amorphous Ni68Bi21P11 oxide / ML-DFT (r2SCAN) (remark: a learned potential made the glass) / static relative permittivity 14.7
Ta₆₉Ge₁₈Sb₁₃ metallic glass (at.%) / ML-r²SCAN with HSE06's shift (remark: a learned potential made the glass; this method failed a lab check) / estimated Tauc gap energy ET 2.64 eV
a-(B₂O₃)₀.₅₈₅(Al₂O₃)₀.₂₆₄(ZnO)₀.₁₁₃(P₂O₅)₀.₀₃₈ / ML-r²SCAN with HSE06's shift (remark: a learned potential made the glass; this method failed a lab check) / estimated Tauc gap energy ET 6.66 eV
largely disordered NbPt on top of amorphous Al₂O₃ / ML-DFT (r2SCAN) (remark: a learned potential made the glass) / unrelaxed Wad 3.03 J/m²
amorphous Si67Al33 oxide / ML-DFT (r2SCAN) (remark: a learned potential made the glass) / formation energy E_f -2.95 eV atom⁻¹
In₃Cd on top of amorphous SiO₂ / ML-DFT (r2SCAN) (remark: a learned potential made the glass) / unrelaxed Wad 0.08 J/m²
InₓGa₁₋ₓAs (x = 0.875)/GaP₁₋ₓSbₓ (x = 0.875) heterojunction (substrate: GaSb(001)) / ML-HSE06 with spin–orbit coupling (remark: this method failed a lab check) / valence band step from GaP₀.₁₂₅Sb₀.₈₇₅ to In₀.₈₇₅Ga₀.₁₂₅As -0.48 eV
Sb(0001) contact to PtTe₂ monolayer / ML-r²SCAN+rVV10 with HSE06 band edges (remark: this method failed a lab check) / φBn 0.41 eV